1. TiV$_{2}$O$_{4}$ (Pnma): ML-r2SCAN isotope-pure κ$_{ph}$ at T = 300 K, averaged over directions (BTE, r2SCAN) 14 W/(m K)
2. Y$_{2}$FeTaO$_{7}$ (P-1), for T = 300 K: ML-r2SCAN+U phonon thermal conductivity of the isotopically pure crystal 3.2 W/(m K)
3. AlSiSe$_{3}$ (P-31m), for T = 300 K: ML-r2SCAN+rVV10 phonon thermal conductivity of the isotopically pure crystal 8 W/(m K)
4. RaSrSiRuF12 (P1): ML-r2SCAN isotope-pure κ$_{ph}$ at T = 300 K, averaged over directions (BTE, r2SCAN) 0.9 W/(m K)
5. Cu4WSi2S7 (P1), at 300 K: ML-r2SCAN phonon thermal conductivity of the isotopically pure crystal 4 W/(m K)
6. Hf3(BO3)4 (I-43d), at 300 K: ML-r2SCAN phonon thermal conductivity of the isotopically pure crystal 1.2 W/(m K)
7. SmMoO$_{4}$F (C2/m), for T = 300 K: ML-r2SCAN phonon thermal conductivity of the isotopically pure crystal 2.0 W/(m K)
8. GaHP (Imm2): ML-r2SCAN+rVV10 isotope-pure κ$_{ph}$ at T = 300 K, averaged over directions (BTE, r2SCAN) 18 W/(m K)